Properties predicted by machine learning for materials that may not exist (not first-principles results)

ML-r2SCAN gives MgSiP2 (space group I-42d) an electronic contribution to the dielectric constant of 7.73.